Al4C3 (space group R-3m), (0001) surface / ML-r²SCAN / ionization potential (IP): 4.19 eV
HgBaSe₂(010) surface (space group Pca2₁, No. 29) / ML-r2SCAN+rVV10 / ionization potential (IP): 5.97 eV
Sr₃Ti₃O₁₂Y₂(0001) surface (space group P-62m, No. 189) / ML-r²SCAN / ionization potential (IP): 4.94 eV
Zn₃AsN(010) surface (space group Pnma, No. 62) / ML-r2SCAN+rVV10 / ionization potential (IP): 4.62 eV
Cs2ZrSe3 (space group P21/c), (100) surface / ML-r²SCAN / ionization potential (IP): 3.20 eV
As₂Te₂S(100) surface (space group C2/m, No. 12) / ML-r2SCAN+D4 / ionization potential (IP): 5.06 eV
GeZr₂O₆(103) surface (space group P4₃2₁2, No. 96) / ML-r²SCAN / ionization potential (IP): 7.01 eV
CuLaAgTeO₆(100) surface (space group P2₁, No. 4) / ML-r²SCAN / ionization potential (IP): 5.68 eV